Estimates for ideal, clean interfaces

## monoclinic In$_2$Ge$_2$O$_7$(111) grown on tetragonal MgF$_2$(100)
ML-r²SCAN+rVV10 results
interfacial work of separation: 1.36 J m⁻²

## hexagonal TaS$_2$(0001) grown on cubic PbSe(110)
ML-r²SCAN+rVV10 results
remark: this method failed a lab check: work of separation
interfacial work of separation: 0.49 J m⁻²

## orthorhombic TaNi$_3$(100) grown on cubic Mg$_2$Ge(111)
ML-r²SCAN+rVV10 results
remark: this method failed a lab check: work of separation
interfacial work of separation: 2.03 J m⁻²

## antiperovskite Na$_3$OCl(100) grown on stannite Cu$_2$CdGeTe$_4$(001)
ML-r²SCAN+rVV10 results
interfacial work of separation: 0.89 J m⁻²

## α-Ga(100) grown on trigonal Li$_2$ZrF$_6$(10$\bar{1}$0)
ML-r²SCAN+rVV10 results
remark: this method failed a lab check: work of separation
interfacial work of separation: 0.27 J m⁻²

## β-Ta$_2$N(10$\bar{1}$0) grown on body-centered tetragonal In(001)
ML-r²SCAN+rVV10 results
interfacial work of separation: 2.32 J m⁻²

## orthorhombic Ir$_2$Si(001) grown on kesterite Cu$_2$ZnSnS$_4$(001)
ML-r²SCAN+rVV10 results
remark: this method failed a lab check: work of separation
interfacial work of separation: 1.94 J m⁻²

## orthorhombic Hf$_3$AlN(001) grown on fcc Pt(110)
ML-r²SCAN+rVV10 results
interfacial work of separation: 5.8 J m⁻²

## tetragonal Ti$_5$Te$_4$(100) grown on orthorhombic Ni$_2$Ge(001)
ML-r²SCAN+rVV10 results
interfacial work of separation: 1.57 J m⁻²

## tetragonal WB(112) grown on cubic RuAl(110)
ML-r²SCAN+rVV10 results
interfacial work of separation: 4.89 J m⁻²

## TiSi$_2$(001) (Cmcm) grown on trigonal NiTe$_2$(0001)
ML-r²SCAN+rVV10 results
interfacial work of separation: 1.05 J m⁻²

## β-Mo$_2$N(100) grown on hexagonal Ru(10$\bar{1}$0)
ML-r²SCAN+rVV10 results
interfacial work of separation: 4.52 J m⁻²

## P-4m2 AlInAs2(100) [zincblende (110)] on I4/mmm Th2N2Te(103)
ML-r²SCAN+rVV10 results
interfacial work of separation: 0.91 J m⁻²

## cubic Cs$_2$GeF$_6$(111) grown on 4H SiC(0001)A
ML-r²SCAN+rVV10 results
interfacial work of separation: 0.75 J m⁻²

## tetragonal AlInP$_2$(112) [zincblende (110)] grown on tetragonal BaTe$_2$(112)
ML-r²SCAN+rVV10 results
interfacial work of separation: 0.71 J m⁻²

## bcc Na(110) grown on cubic ThN(110)
ML-r²SCAN+rVV10 results
interfacial work of separation: 0.82 J m⁻²

## Im-3m W(110) on Pnma MgB4(101)
ML-r²SCAN+rVV10 results
remark: this method failed a lab check: work of separation
interfacial work of separation: 2.85 J m⁻²

## cubic LaSe(100) grown on cubic CaSe(100)
ML-r²SCAN+rVV10 results
remark: this method failed a lab check: work of separation
interfacial work of separation: 1.19 J m⁻²

## Fm-3m HfN(100) on Imma BaAg2(011)
ML-r²SCAN+rVV10 results
interfacial work of separation: 1.23 J m⁻²

## cubic Sc$_3$InN(110) grown on tetragonal CoPt(101)
ML-r²SCAN+rVV10 results
interfacial work of separation: 2.91 J m⁻²

## fcc Pt(110) grown on orthorhombic Pd$_3$Te$_2$(010)
ML-r²SCAN+rVV10 results
interfacial work of separation: 3.21 J m⁻²

## β′-TaRu(101) grown on hcp Lu(10$\bar{1}$1)
ML-r²SCAN+rVV10 results
interfacial work of separation: 3.66 J m⁻²

## cubic HfW$_2$(100) grown on hexagonal LiO(0001)
ML-r²SCAN+rVV10 results
remark: this method failed a lab check: work of separation
interfacial work of separation: 8.2 J m⁻²

## Immm Li2PdO2(001) on Immm LiC(101)
ML-r²SCAN+rVV10 results
interfacial work of separation: 0.9 J m⁻²